According to ML-r²SCAN+rVV10, the (001) surface plane of Ca2GeS4 (P21) (from the bulk band edges) has an IP of 5.2 eV.